Surrogate-model predictions for real and hypothetical materials (not first-principles results).

| Compound | Functional | Remark | Work of separation per unit area [J m⁻²] |
|---|---|---|---|
| BeSe(110) on a BaZnF<sub>4</sub>(010) substrate | ML-r2SCAN+rVV10 | this method failed a lab check | 0.66 |
| V<sub>2</sub>GaC(0001) on a HfGeTe<sub>4</sub>(010) substrate | ML-r2SCAN+rVV10 | this method failed a lab check | 2.14 |
| orthorhombic CaSnO<sub>3</sub>(100) on a GaP(100) substrate | ML-r2SCAN+rVV10 | this method failed a lab check | 1.53 |
| GeAsSe(001) on a cubic ZnS(100) substrate | ML-r2SCAN+rVV10 | this method failed a lab check | 0.39 |
| P4/mbm Hf3Si2(100) on Pmc21 AlGaN2(010) [wurtzite (10-10)] | ML-r2SCAN+rVV10 | this method failed a lab check | 2.94 |
| MgO(100) on an Ag<sub>2</sub>GeS<sub>3</sub>(110) substrate | ML-r2SCAN+rVV10 | this method failed a lab check | 0.46 |
| Li<sub>3</sub>NbO<sub>4</sub>(100) on a NdGa<sub>2</sub>(10-11) substrate | ML-r2SCAN+rVV10 | this method failed a lab check | 0.85 |
| I4/mcm Ir3Si(001) on P63/mmc InSe(0001) | ML-r2SCAN+rVV10 | this method failed a lab check | 1.22 |
| C2/m Ti8Se3(001) on Fd-3m Y2Ti2O7(100) | ML-r2SCAN+rVV10 | this method failed a lab check | 1.96 |
| PdP2O6 (210) grown on LaCrO3 (100) | ML-r2SCAN+rVV10 | this method failed a lab check | 2.01 |
| P-6m2 LiPd(10-10) on P63/mmc Ru(10-10) | ML-r2SCAN+rVV10 | this method failed a lab check | 3.89 |
| AlGaAs<sub>2</sub>(112) [zincblende (110)] on a HfSe<sub>3</sub>(001) substrate | ML-r2SCAN+rVV10 | this method failed a lab check | 0.25 |
| CaTi<sub>2</sub>O<sub>4</sub>(001) on an Y<sub>2</sub>SiO<sub>5</sub>(20-1) substrate | ML-r2SCAN+rVV10 | this method failed a lab check | 1.64 |
| SrCN<sub>2</sub>(01-12) on a CaZrO<sub>3</sub>(001) substrate | ML-r2SCAN+rVV10 | this method failed a lab check | 1.19 |
| Pt(111) on a RuSe<sub>2</sub>(100) substrate | ML-r2SCAN+rVV10 | this method failed a lab check | 2.29 |
| HoMg(100) on a Cu<sub>3</sub>NbSe<sub>4</sub>(100) substrate | ML-r2SCAN+rVV10 | this method failed a lab check | 2.39 |
| CuBSe<sub>2</sub>(110) on a cubic C(111) substrate | ML-r2SCAN+rVV10 | this method failed a lab check | 2.73 |
| P63mc InN(10-10) on P42/nmc HfO2(001) | ML-r2SCAN+rVV10 | this method failed a lab check | 1.38 |
| LaB<sub>6</sub>(111) on a Ba<sub>5</sub>Sb<sub>4</sub>(201) substrate, fit 2 | ML-r2SCAN+rVV10 | this method failed a lab check | 0.85 |
| t-HfO<sub>2</sub>(001) on a CaCl<sub>2</sub>(100) substrate | ML-r2SCAN+rVV10 | this method failed a lab check | 0.81 |
| PtIn<sub>2</sub>(110) on a LuNbO<sub>4</sub>(010) substrate | ML-r2SCAN+rVV10 | this method failed a lab check | 0.47 |
| Gd<sub>2</sub>Ti<sub>2</sub>O<sub>7</sub>(100) on a Rb<sub>2</sub>PtS<sub>2</sub>(001) substrate | ML-r2SCAN+rVV10 | this method failed a lab check | 0.83 |
| MoSe<sub>2</sub>(0001) on a Be<sub>2</sub>C(111) substrate | ML-r2SCAN+rVV10 | this method failed a lab check | 0.46 |
| GaPO<sub>4</sub>(10-12) on a NaTmS<sub>2</sub>(10-14) substrate, fit 2 | ML-r2SCAN+rVV10 | this method failed a lab check | 1.21 |
| Pd<sub>3</sub>S(001) on a Si(111) substrate | ML-r2SCAN+rVV10 | this method failed a lab check | 3.06 |
| NaF(100) on a CuGaTe<sub>2</sub>(110) substrate | ML-r2SCAN+rVV10 | this method failed a lab check | 0.19 |
| Ge<sub>2</sub>As<sub>2</sub>Te<sub>5</sub>(0001) on a RbTbSe<sub>2</sub>(0001) substrate | ML-r2SCAN+rVV10 | this method failed a lab check | 0.28 |
| BaMg<sub>2</sub>P<sub>2</sub>(10-11) on an orthorhombic SrZrO<sub>3</sub>(010) substrate | ML-r2SCAN+rVV10 | this method failed a lab check | 1.54 |
| MnPd(110) on a MnSb(10-10) substrate | ML-r2SCAN+rVV10 | this method failed a lab check | 2.02 |
| Si<sub>3</sub>Ge(110) [diamond structure (100)] on an As<sub>2</sub>S<sub>3</sub>(010) substrate | ML-r2SCAN+rVV10 | this method failed a lab check | 1.06 |
| RbCl(100) on a FePt(101) substrate | ML-r2SCAN+rVV10 | this method failed a lab check | 0.54 |
| Gd<sub>2</sub>BiO<sub>2</sub>(001) on a Sr<sub>2</sub>ZnP<sub>2</sub>(001) (I4/mmm) substrate | ML-r2SCAN+rVV10 | this method failed a lab check | 1.32 |